# Surrogate-model predictions for possibly hypothetical materials

Compound, Space group, System, Method, Remark, Result
Ca6SnO8, Fm-3m, "Cl_O, in the growth that favours it most", ML-r²SCAN with HSE06 band edges, further charges may be stable, energy of defect formation with the Fermi level at the gap centre 0.68 eV
Ca3ZnO4, Cm, "interstitial Ca, in the growth that favours it most", ML-r²SCAN with HSE06 band edges, further charges may be stable, energy of defect formation with the Fermi level at the gap centre 1.16 eV
Cu2HgGeS4, Pmn21, "H_i, in the growth that favours it most", ML-r²SCAN with HSE06 band edges, further charges may be stable, energy of defect formation with the Fermi level at the gap centre 1.38 eV
MgSe2O5, Pbcn, "Cl on O's site, in the growth that favours it most", ML-r²SCAN with HSE06 band edges, further charges may be stable, energy of defect formation with the Fermi level at the gap centre 2.39 eV
Ba2MgIn2P4, C2/m, "Y on Mg's site, in the growth that favours it most", ML-r²SCAN with HSE06 band edges, further charges may be stable, energy of defect formation with the Fermi level at the gap centre 0.28 eV
Cd3SSe2, Cc, "S_i, in the growth that favours it most", ML-r²SCAN+rVV10 with HSE06 band edges, further charges may be stable, energy of defect formation with the Fermi level at the gap centre 1.71 eV
indium tellurate, P321, "Ge_Te, in the growth that favours it most", ML-r²SCAN with HSE06 band edges, further charges may be stable, energy of defect formation with the Fermi level at the gap centre 4.25 eV
ZnP2O6, C2/m, "Zn on P's site, in the growth that favours it most", ML-r²SCAN with HSE06 band edges, further charges may be stable, energy of defect formation with the Fermi level at the gap centre 3.33 eV
Ag2ZnIn2S5, Cm, "interstitial H, in the growth that favours it most", ML-r²SCAN with HSE06 band edges, further charges may be stable, energy of defect formation with the Fermi level at the gap centre 0.99 eV
Al2Ti2O7, C2/c, interstitial Ni, "an ML model of the study of a defect (r²SCAN, against HSE06's band edges)", further charges may be stable, "formation energy of the defect with the Fermi level at mid-gap, under growth conditions that favour it 0.47 eV"
silicon carbide, R3m, "B_C, in the growth that favours it most", ML-r²SCAN with HSE06 band edges, further charges may be stable, energy of defect formation with the Fermi level at the gap centre 1.56 eV
tellurium, P3121, Ni_i, "an ML model of the study of a defect (r²SCAN+rVV10, against HSE06's band edges)", further charges may be stable, "formation energy of the defect with the Fermi level at mid-gap, under growth conditions that favour it 1.30 eV"
Lu2Se2S, C2/m, "interstitial Ge, in the growth that favours it most", ML-r²SCAN+rVV10 with HSE06 band edges, further charges may be stable, energy of defect formation with the Fermi level at the gap centre 1.59 eV
Mg3WO6, R3, H_i, "an ML model of the study of a defect (r²SCAN, against HSE06's band edges)", further charges may be stable, "formation energy of the defect with the Fermi level at mid-gap, under growth conditions that favour it 0.11 eV"
silver bismuth sulfide, R-3m, "Sc_Ag, in the growth that favours it most", ML-r²SCAN with HSE06 band edges, further charges may be stable, energy of defect formation with the Fermi level at the gap centre 0.37 eV
scheelite-type SrZnF4, -, "F_i, in the growth that favours it most", ML-r²SCAN with HSE06 band edges, further charges may be stable, energy of defect formation with the Fermi level at the gap centre -0.56 eV